A fitted model's guesses for materials that may not exist

ML-DFT-r2SCAN run on Ba2CaO3 (P-3m1) finished: bulk modulus B = 85 GPa
ML-DFT-r2SCAN run on BaRuMoAs2 (I-4m2) finished: bulk modulus B = 80 GPa
ML-DFT-r2SCAN run on Dy2Ti4TlIr3Ru (P4/mmm) finished: bulk modulus B = 137 GPa
ML-DFT-r2SCAN run on CuAl2O3(OH) (P1) finished: bulk modulus B = 147 GPa
ML-r²SCAN+U run on SrMnF5 (P21/c) finished: bulk modulus B = 53 GPa
ML-r²SCAN+rVV10 run on Hg3H2As2Br8 (C2/c) finished: bulk modulus B = 16 GPa
ML-DFT-r2SCAN run on Ca2BaZn2 (Immm) finished: bulk modulus B = 22 GPa
ML-DFT-r2SCAN run on La2Au4AgGe3 (P-4m2) finished: bulk modulus B = 100 GPa
ML-DFT-r2SCAN run on Pd2Pt5Ga (Pbam) finished: bulk modulus B = 231 GPa
ML-DFT-r2SCAN run on Zr3BeAl2FeAu (P4mm) finished: bulk modulus B = 122 GPa
ML-DFT-r2SCAN run on In3Ru2PdGa3 (P-62m) finished: bulk modulus B = 126 GPa
ML-DFT-r2SCAN run on TiCuAlAs (P4/nmm) finished: bulk modulus B = 119 GPa
ML-DFT-r2SCAN run on BaSc2Ge3O10 (P21/m) finished: bulk modulus B = 99 GPa
ML-DFT-r2SCAN run on BaRh2Ga9 (P6/mmm) finished: bulk modulus B = 83 GPa
ML-DFT-r2SCAN run on BaZrZn2 (P4/mmm) finished: bulk modulus B = 51 GPa
ML-DFT-r2SCAN run on Au3Ta11 (Cm) finished: bulk modulus B = 211 GPa
ML-DFT-r2SCAN run on Sc2NbN3 (I4/mmm) finished: bulk modulus B = 250 GPa
ML-DFT-r2SCAN run on Mn5AuAl2 (I4/mmm) finished: bulk modulus B = 93 GPa
ML-DFT-r2SCAN run on Nd4NiPd3 (Pmm2) finished: bulk modulus B = 75 GPa
ML-DFT-r2SCAN run on ZrGa4Mo5 (P4/mmm) finished: bulk modulus B = 186 GPa
ML-r²SCAN+rVV10 run on C12H10Li2As4O10 (P21/m) finished: bulk modulus B = 15 GPa
ML-DFT-r2SCAN run on YMg6Si7Pt6Au (Pmma) finished: bulk modulus B = 128 GPa
ML-DFT-r2SCAN run on AgPSeTe (Pm) finished: bulk modulus B = 29 GPa
ML-r²SCAN+rVV10 run on LiY2O2N (R3m) finished: bulk modulus B = 116 GPa
ML-DFT-r2SCAN run on VCr3Sb4 (P2/m) finished: bulk modulus B = 71 GPa
ML-r²SCAN+rVV10 run on MnPb6F16 (C2/c) finished: bulk modulus B = 50 GPa
ML-DFT-r2SCAN run on Ca3NiAl3V2 (P-62m) finished: bulk modulus B = 61 GPa
ML-DFT-r2SCAN run on Ti6Nb5In4WC8 (P3m1) finished: bulk modulus B = 177 GPa
ML-DFT-r2SCAN run on Sr3LaSc12 (Fm-3m) finished: bulk modulus B = 37 GPa
ML-DFT-r2SCAN run on EuAl (Pm-3m) finished: bulk modulus B = 40 GPa
ML-DFT-r2SCAN run on Y6P5S (C2/m) finished: bulk modulus B = 92 GPa
ML-DFT-r2SCAN run on Zr2Ag2AlSb (I-42d) finished: bulk modulus B = 110 GPa